Predictions of a model fitted to DFT:

Within ML-r2SCAN+U shifted to the HSE06 gap, triclinic AgYH6 (P-1) is found to have an absorption threshold for vertical transitions at α = 1 μm⁻¹ of 2.29 eV.
triclinic K2Rb4H3Se3I3 (P1) was studied in ML-r2SCAN+rVV10 shifted to the HSE06 gap, where its absorption threshold for vertical transitions at α = 1 μm⁻¹ equals 4.07 eV.
B20H18Cr (P21/c) was studied in ML-r2SCAN+rVV10 shifted to the HSE06 gap, where its absorption threshold for vertical transitions at α = 1 μm⁻¹ equals 2.64 eV.
Within ML-r2SCAN shifted to the HSE06 gap, monoclinic Tl5GaO2(CO3) (Pc) is found to have an absorption threshold for vertical transitions at α = 1 μm⁻¹ of 2.39 eV.